A fitted model's guesses for materials that may not exist (not first-principles results):

| formula | symmetry | theory | remark | result |
|---|---|---|---|---|
| P-3m1 Co2AlSi2(11-20) on F-43m VFeSb(100) | - | ML-r2SCAN+rVV10 | this method failed a lab check | work of separation per unit area 2.87 J m⁻² |
| SiGe–amorphous P0.6Sc0.4O1.5 interface | - | ML-r2SCAN with hybrid band edges | a learned potential made the glass; this method failed a lab check | electron barrier height 3.27 eV |
| Sc3Ti3N5 | C2/m | ML-r2SCAN | - | shear modulus G 146 GPa |
| amorphous Ge33Si7Se60 | - | ML-r2SCAN | a learned potential made the glass | zero-frequency dielectric constant 12.0 |